According to ML-r²SCAN, the (001) surface of Cs2NaGdH4F2 (I4/mmm, no. 139) has an IP of 2.96 eV.

According to ML-r2SCAN with HSE06 band edges, Li on Au's site in Ag3AuSe2 (R32) (remark: further charges may be stable) has an acceptor ionization energy (-1/0) of 0.62 eV.

According to ML-r²SCAN, Zr3Fe6SiP7 (Cmcm) has an estimated VBM–CBM gap of 0.00 eV.

At the ML-r²SCAN level, the (0001) surface of Sr2AuAl (R3m) shows a surface energy of 0.31 J m⁻².

According to ML-HSE06 + SOC, the junction between Si0.96875Ge0.03125 and Si0.78125Ge0.21875 on a (001) Ge substrate (remark: this method failed a lab check) has a conduction band offset of the second layer with respect to the first layer of 0.15 eV.

According to ML-r2SCAN+rVV10, triclinic HfZrO4(001) [baddeleyite (001)] on an AlB2(0001) substrate (remark: this method failed a lab check) has an ideal work of separation (W_sep) of 1.85 J m⁻².

At the ML-r²SCAN level, the (001) surface of intermetallic TiWAl2 (I4/mmm, no. 139) shows a surface energy of 2.16 J m⁻².

At the ML-r2SCAN+rVV10 level, Li6MgSn3Hg2Te12 (P1) shows a K0 of 26.0 GPa.

At the ML-HSEsol level, Zn8Ge8Fe15O (C2, no. 5) shows an estimated VBM–CBM gap of 0.00 eV.

According to ML-r²SCAN, Na2Mn2OSe2 (P21, no. 4) has an average LTC at 300 K excluding isotope scattering, from r2SCAN Boltzmann transport calculations of 1.59 W/mK.

According to ML-r2SCAN+rVV10, potassium bismuth selenide (KBiSe2) (C2/c, no. 15) has an estimated VBM–CBM gap of 1.36 eV.

At the ML-r2SCAN with hybrid band edges level, the amorphous P0.8In0.2O2.3/GaAs interface (remark: a learned potential made the glass; this method failed a lab check) shows a conduction band offset (insulator minus the semiconductor) of 2.90 eV.